Rough figures, taken from calculations and perturbed at random.

The short answer is that the approximate DFT (r2SCAN) E_seg (from bulk Ge) for the Ge/Si0.25Ge0.75(001) heterojunction with Cu incorporated interstitially at the interface (0.79×10¹⁴ per cm²) (remark: another sort of site lies lower; the alloy is an ordered stand-in) is about -0.18 eV.
The approximate DFT (r2SCAN) value of the ΔE_seg (Si0.5Ge0.5 bulk → interface) for Zn substituting for Ge or Si at the Si0.5Ge0.5/Si(111) heterointerface (0.65×10¹⁴ per cm²) (remark: the alloy is an ordered stand-in) is 0.1 eV.
Based on approximate DFT (r2SCAN), the ΔE_seg (In0.5Ga0.5P bulk → interface) for Si substituting for Al, Ga or In at the In0.5Al0.5P/In0.5Ga0.5P(001) interface (0.78×10¹⁴ per cm²) is estimated at 0.1 eV.
The approximate DFT (r2SCAN) value of the ΔE_seg (Si0.5Ge0.5 bulk → interface) for S substituting for Ge or Si at the Si0.5Ge0.5/Si(001) heterointerface (0.84×10¹⁴ per cm²) (remark: the alloy is an ordered stand-in) is about -0.09 eV.
We report the approximate DFT (r2SCAN) ΔE_seg (GaN bulk → interface) for Cd replacing Ga or In at the interface of In0.25Ga0.75N grown on GaN(0001) (2.85×10¹⁴ per cm²) (remark: a nearly equal site gives another shift) as about -0.25 eV.
The approximate DFT (r2SCAN) number for the ΔE_seg (Si0.75Ge0.25 bulk → interface) of interstitial copper at the interface of Si0.75Ge0.25 grown on (001)-oriented silicon (1.69×10¹⁴ per cm²) (remark: the alloy is an ordered stand-in) is about -0.05 eV.
